Predictions of a model fitted to DFT for materials that may not exist:

According to ML-r2SCAN+rVV10, 1L-MoS<sub>2</sub> on an yttrium(0001) electrode has a work of adhesion W<sub>adh</sub> for rigid separation of 2.11 J/m^2.
According to ML-r2SCAN+rVV10, monolayer BiOCl on TiSe2 has a work of adhesion W<sub>adh</sub> for rigid separation of 0.22 J/m^2.
At the ML-r2SCAN+rVV10 level, 1L-ZrNCl on a Ti<sub>3</sub>C<sub>2</sub>Cl<sub>2</sub> electrode shows a work of adhesion W<sub>adh</sub> for rigid separation of 0.23 J/m^2.
According to ML-r2SCAN+rVV10, monolayer SnO on Sn(101) has a work of adhesion W<sub>adh</sub> for rigid separation of 0.34 J/m^2.
At the ML-r2SCAN+rVV10 level, 1L-WS<sub>2</sub> on a copper(111) electrode shows a work of adhesion W<sub>adh</sub> for rigid separation of 0.83 J/m^2.
According to ML-r2SCAN+rVV10, 1L-Bi<sub>2</sub>Se<sub>3</sub> on a magnesium(0001) electrode has a work of adhesion W<sub>adh</sub> for rigid separation of 2.07 J/m^2.
According to ML-r2SCAN+rVV10, 1L-SnS on a palladium(100) electrode has a work of adhesion W<sub>adh</sub> for rigid separation of 2.48 J/m^2.
According to ML-r2SCAN+rVV10, monolayer SnO on As(01-12) has a work of adhesion W<sub>adh</sub> for rigid separation of 0.28 J/m^2.
According to ML-r2SCAN+rVV10, monolayer WS2 on Os(0001) has a work of adhesion W<sub>adh</sub> for rigid separation of 1.35 J/m^2.
According to ML-r2SCAN+rVV10, monolayer WSi2N4 on CuZn(110) has a work of adhesion W<sub>adh</sub> for rigid separation of 0.36 J/m^2.
According to ML-r2SCAN+rVV10, monolayer Bi2Te3 on ZrC(100) has a work of adhesion W<sub>adh</sub> for rigid separation of 0.51 J/m^2.
According to ML-r2SCAN+rVV10, 1L-MoS<sub>2</sub> on an indium(101) electrode has a work of adhesion W<sub>adh</sub> for rigid separation of 0.46 J/m^2.